To the reader: each result here is what a machine-learned model estimates the named functional would give, not a calculation or measurement. Some random noise has been added.

Property: binding energy Eb (neutral pair from neutral constituents, positive means attraction); system: In incorporated on the Ga sublattice neighboring Cd incorporated on the Ga sublattice (In_Ga–Cd_Ga) in zincblende GaAs; ML-HSE value: 0.0 eV.
For the work of separation (relaxed separated slabs minus the joined interface, per unit area, with the impurity on its preferred side) of Re (0001) in contact with ZnO (10-10) across an interface containing 9.9e14 atoms/cm² of F (remark: this method failed a lab check: a work of adhesion's change between two substrates), ML-r2SCAN+rVV10 yields 1.1 J m-2.
The interstitial trapping energy (energy before capture minus energy after, neutral charge states throughout) for the S interstitial trapped by a vacancy with four C on neighbouring lattice sites in diamond-cubic Ge (Fd-3m), according to ML-HSE, is 2.9 eV.
Going by ML-HSE, the E_bind for neutral pair from neutral constituents (positive if bound) for interstitial H next to interstitial Li in theta-Al2O3 (C2/m) should be about 0.65 eV.
Property: dopant segregation energy (best interface site relative to the semiconductor interior, negative if the interface is preferred); system: a single vanadium interstitial sitting between the W film and the SiGe (001) surface (remark: an idealized interface); ML-r²SCAN value: -2.8 eV.
In this work, the relaxed work of separation (impurity left on the energetically preferred surface) for Ir (001) on IrO2 (110) with 11.3 atoms/nm² of B between them (remark: not checked against measurements) at the ML-r²SCAN level is 2.7 J m-2.
Using ML-r2SCAN+rVV10, we find that the work of separation (relaxed, with the impurity staying on whichever surface gives the lower energy) for WSi2 (101) covered first with Mn at 3.1 atoms per nm² and then with Ta (110) (remark: this method has passed no lab check, and failed one on pairs that react) is 4.5 J m-2.
Within ML-r²SCAN, the relaxed work of separation for Pb (111) bonded to RuB2 (110) with F impurities at 3.6e14 cm⁻² in between (remark: not checked against measurements) comes to 0.6 J m-2.
Going by ML-r²SCAN, the relaxed work of separation (impurity left on the energetically preferred surface) for GaN (10-10) coated with Nb (110), with B at a dose of 2.3e14 cm^-2 at the boundary (remark: not checked against measurements) should be 2.8 J m-2.
ML-HSE binding energy (positive if they attract) (between neutral defects) for the Cu-Mn pair (Cu_{i}–Mn_{i}) in C-type O3Sc2: 0.09 eV.
In ML-r2SCAN+rVV10, the interfacial work of separation associated with TiC (001) coated with Mg (0001), with 1.4e15 O atoms per square centimetre at the boundary (remark: this method has passed no lab check, and failed one on pairs that react) is 0.4 J m-2.
The interfacial segregation energy for Pt at an interstitial site located at the SiGe (001)/Yb3Ge5 boundary (remark: an idealized interface), according to ML-r²SCAN, is about -3.0 eV.
According to ML-HSE, the association energy for neutral defects (energy released on pairing) for a Nb–Ga defect pair (Nb_i–Ga_Mg) in B1 MgO equals 3.0 eV.
The ML-r²SCAN prediction for the energy of segregation (dopant at the optimal interface site minus dopant in the semiconductor) of an extra F atom between lattice sites at the junction of Mo2B and Ge (111) (remark: an idealized interface) is -1.5 eV.
Modelling the Zn interstitial at the Ge (001) face beneath a layer of Pt3Sn (remark: an idealized interface) with ML-r²SCAN, one finds that the segregation energy (final minus initial energy as the dopant leaves the semiconductor interior for the best interface site) is -3.2 eV.
For the pair binding energy (energy cost of separating the pair) for neutral pair from neutral constituents for a defect pair of a substitutional vanadium atom and a substitutional Y atom in diamond-cubic Ge (Fd-3m, cubic), the ML-HSE value is 2.79 eV.
According to ML-r2SCAN+rVV10, the separation energy per unit area (after relaxation, impurity kept on the side that minimizes the energy) for an overlayer of Fe (110) on Co-terminated CoSi (111) with a sheet density of 4.5e14 H atoms per cm² at the buried interface (remark: this method has passed no lab check, and failed one on pairs that react) equals 3.3 J m-2.
The entry for an interstitial Na atom sitting between the Au3Cu film and the Si (001) surface (remark: an idealized interface) records the ML-r²SCAN dopant segregation energy (best interface site relative to the semiconductor interior, negative if the interface is preferred) as -1.7 eV.
